Estimates from a network trained on simulations for real and hypothetical materials (not first-principles results):

Formula & Space group & Method & Elastic constant (C11) [GPa] \\
\hline
Ca$_4$Ni$_3$Y intermetallic & No. 25 & ML-r2SCAN meta-GGA & 60 \\
indium calcium platinum oxide (In$_2$CaPtO$_6$) & No. 14 & ML-r2SCAN meta-GGA & 252 \\
Y$_2$IrBa$_4$Ga$_3$ intermetallic & No. 115 & ML-r2SCAN meta-GGA & 48 \\
Sr3InN3 & Pnma & ML-r2SCAN+rVV10 & 126 \\
Ca$_6$In$_9$Sn$_4$Au$_9$ intermetallic & No. 71 & ML-r2SCAN meta-GGA & 94 \\
Ca1 F1 O4 Sc1 Si1 & No. 15 & ML-r2SCAN meta-GGA & 211 \\
ErY$_2$Zn$_6$ intermetallic & No. 191 & ML-r2SCAN meta-GGA & 154 \\
lanthanum iridium silicide (La$_2$Ir$_3$Si$_5$) & No. 72 & ML-r2SCAN meta-GGA & 263 \\